A fitted model's guesses

compound & symmetry & theory & unscreened plasma energy of the conduction electrons [eV] \\
\hline
CaGa2Zn2 & I4/mmm & ML-r²SCAN & 6.5 \\
Y4CrSe2 & R3m & ML-r2SCAN+rVV10 & 1.5 \\
LaZr4Zn & C2/c & ML-r²SCAN & 2.5 \\
V2NbMoO3 & Cmcm & ML-r²SCAN & 3.3 \\
SrAu2In4 & Cmmm & ML-r²SCAN & 6.1 \\
HfCo2 & Fd-3m & ML-r²SCAN & 3.3 \\
Au2ZnGa5 & C2/m & ML-r²SCAN & 6.6 \\
RuPtAl2 & P4/mmm & ML-r²SCAN & 4.9 \\
YPb3 & Pm-3m & ML-r²SCAN & 7.2 \\
F3Au7Al4 & C2/m & ML-r²SCAN & 4.8 \\
Ta2WAu & Cmm2 & ML-r²SCAN & 4.5 \\
Ba2CaNdNb2Te5 & P2/m & ML-r2SCAN+rVV10 & 1.8 \\
MnCoPtGa & F-43m & ML-r²SCAN & 5.7 \\
Ca3Tl2Ga4 & C2/m & ML-r²SCAN & 3.6 \\
TaIrGa & P-62m & ML-r²SCAN & 3.1 \\
Nd8SbTeSe4S2 & P-62m & ML-r²SCAN & 2.9 \\
Sc2Nb3Sn3 & Amm2 & ML-r²SCAN & 2.0 \\
Ba3Ag4Ge4 & Immm & ML-r²SCAN & 3.3 \\
AcPdSi & P6_3/mmc & ML-r²SCAN & 4.2 \\
Hf3S2 & I4/mmm & ML-r2SCAN+rVV10 & 3.9 \\
MgFe6Zn & P4/mmm & ML-r²SCAN & 5.3 \\
Ca2CuGe11Pd4Au & P2/m & ML-r²SCAN & 4.0 \\
PdAu6Zn5 & Cmmm & ML-r²SCAN & 7.5 \\
Ca4NiSn3 & P4/mmm & ML-r²SCAN & 4.7 \\
Y8CTe3S3 & R-3m & ML-r2SCAN+rVV10 & 2.3 \\
U12AlCd3Pd5Au & P2_1/m & ML-r²SCAN & 1.6 \\
LiYV2Ru3 & Pmc2_1 & ML-r²SCAN & 2.8 \\
CaLa3In4 & R-3m & ML-r²SCAN & 3.3 \\
K3Ga4Ge2 & C2/m & ML-r²SCAN & 2.7 \\
YPd3 & R-3m & ML-r²SCAN & 3.3 \\
Mg3Ni2Si3 & Cmcm & ML-r²SCAN & 4.9 \\
Ca3Fe2Si7 & Cmmm & ML-r²SCAN & 2.9 \\